According to ML-r²SCAN+rVV10, K2NaRuCl6 (C2/m) has a distance to the next valence band of its spin of 0.051 eV. According to ML-DFT (r2SCAN), Eu(SO4)(OH) (P21/c) has a distance to the next valence band of its spin of 0.000 eV. According to ML-DFT (r2SCAN), Gd2SiWO8 (I-4) has a distance to the next valence band of its spin of 0.013 eV. According to ML-r²SCAN+U, CrAs2O6 (P42/mnm) has a distance to the next valence band of its spin of 0.011 eV.